Surrogate-model predictions for known or invented materials:

ML-r²SCAN+rVV10 predicts that P2BaF12 (P-1) has a F_vib including zero-point energy at 298 K of 40 meV atom⁻¹.
ML-DFT (r2SCAN) gives BO4V (P-4m2, No. 115) a F_vib including zero-point energy at 298 K of 82 meV atom⁻¹.
ML-DFT (r2SCAN) predicts that Au10Cl2O25Tl14 (F23, No. 196) has a F_vib including zero-point energy at 298 K of -8 meV atom⁻¹.
ML-DFT (r2SCAN) gives HgO9Ti3Zr (P321, No. 150) a F_vib including zero-point energy at 298 K of 39 meV atom⁻¹.
ML-r²SCAN+U gives germanium(II) fluoride (P4_2/mnm, No. 136) a F_vib including zero-point energy at 298 K of -14 meV atom⁻¹.
ML-DFT (r2SCAN) predicts that KCu3Te2 (C2/m) has a F_vib including zero-point energy at 298 K of -60 meV atom⁻¹.
ML-r²SCAN+rVV10 predicts that GeTe3Zr (P-31m, No. 162) has a F_vib including zero-point energy at 298 K of -53 meV atom⁻¹.
ML-DFT (r2SCAN) predicts that Na3O5P2 (Pnn2, No. 34) has a F_vib including zero-point energy at 298 K of 44 meV atom⁻¹.
ML-DFT (r2SCAN) gives GaMnSe3 (Pnma, No. 62) a F_vib including zero-point energy at 298 K of -36 meV atom⁻¹.
ML-DFT (r2SCAN) predicts that BaCrO3Sr2 (Imm2, No. 44) has a F_vib including zero-point energy at 298 K of -5 meV atom⁻¹.
ML-r²SCAN+U gives Mn2AlFe5F22 (P21/m) a F_vib including zero-point energy at 298 K of 20 meV atom⁻¹.
ML-DFT (r2SCAN) gives BiIrO6Rh2 (Cmmm, No. 65) a F_vib including zero-point energy at 298 K of 40 meV atom⁻¹.
ML-r²SCAN+rVV10 predicts that GaS2SiTe2 (P-6m2, No. 187) has a F_vib including zero-point energy at 298 K of -20 meV atom⁻¹.
ML-DFT (r2SCAN) gives LiRhS2 (P2_1/m, No. 11) a F_vib including zero-point energy at 298 K of 13 meV atom⁻¹.
ML-DFT (r2SCAN) gives Sr2YRhSe6 (Fm-3m) a F_vib including zero-point energy at 298 K of -52 meV atom⁻¹.
ML-DFT (r2SCAN) predicts that AlNiRhRu (F-43m, No. 216) has a F_vib including zero-point energy at 298 K of -2 meV atom⁻¹.
ML-r²SCAN+U gives Ni7O48V16 (P-1, No. 2) a F_vib including zero-point energy at 298 K of 52 meV atom⁻¹.
ML-r²SCAN+U predicts that Na14O9Sr2 (P-3c1, No. 165) has a F_vib including zero-point energy at 298 K of 9 meV atom⁻¹.
ML-r²SCAN+rVV10 predicts that sodium hexabromorhenate(IV) (P2_1/c, No. 14) has a F_vib including zero-point energy at 298 K of -55 meV atom⁻¹.
ML-DFT (r2SCAN) gives B3Hf2Nb (P-3m1, No. 164) a F_vib including zero-point energy at 298 K of 42 meV atom⁻¹.
ML-DFT (r2SCAN) gives Mg2B24N (P-4n2) a F_vib including zero-point energy at 298 K of 121 meV atom⁻¹.
ML-r²SCAN+U+rVV10 predicts that Ti3Mn2V9O26 (P42/mnm) has a F_vib including zero-point energy at 298 K of 50 meV atom⁻¹.
ML-DFT (r2SCAN) predicts that low-temperature lithium orthoarsenate has a F_vib including zero-point energy at 298 K of 62 meV atom⁻¹.
ML-DFT (r2SCAN) gives B24CIn2 (P-4n2, No. 118) a F_vib including zero-point energy at 298 K of 115 meV atom⁻¹.